Compound & Symmetry & Case & Functional & Remark & Result \\
\hline
non-crystalline (MgO)$_{0.754}$(SiO$_{2}$)$_{0.199}$(Ta$_{2}$O$_{5}$)$_{0.047}$ & - & - & ML-r²SCAN+rVV10 & a learned potential made the glass & mass density ρ$_{m}$ 3.73 g/cm3 \\
silver(111) bonded to aluminum nitride (11$\bar{2}$0) & - & - & ML-r²SCAN+rVV10 with HSE06 band edges & - & n-type barrier height 3.01 eV \\
single-layer tin disulfide contacted by 1T-TaS$_{2}$ & - & - & ML-r²SCAN+rVV10 & - & unrelaxed interfacial cleavage energy 0.23 J m-2 \\
ZrRuGa & P6$_{3}$/mmc & - & ML-r2SCAN meta-GGA & - & intraband plasma frequency 4.92 eV \\
BaHf$_{0.25}$Sn$_{0.75}$O$_{3}$/Sr$_{0.5}$Pb$_{0.5}$Sn$_{0.75}$Ge$_{0.25}$O$_{3}$ heterostructure grown on K$_{0.5}$Ag$_{0.5}$Ta$_{0.75}$Sb$_{0.25}$O$_{3}$(001) & - & - & an ML model of a dielectric-dependent hybrid with spin–orbit coupling & this method failed a lab check & valence band discontinuity ΔE$_{v}$ (positive if higher in BaHf$_{0.25}$Sn$_{0.75}$O$_{3}$) -1.05 eV \\
amorphous As88Ta12 oxide & - & - & an ML model of a learned potential & - & ρ$_{mass}$ 4.07 g/cm3 \\
In0.125Al0.875As/Si0.3125Ge0.6875 on AlAs0.875Sb0.125(001) & - & - & ML-HSE06 with spin–orbit coupling & this method failed a lab check & conduction band discontinuity ΔE$_{c}$ (positive if higher in Si$_{0.3125}$Ge$_{0.6875}$) -0.28 eV \\
PrMo2Si2 & P4/nmm & (103) surface & ML-r2SCAN meta-GGA & - & WF 3.89 eV \\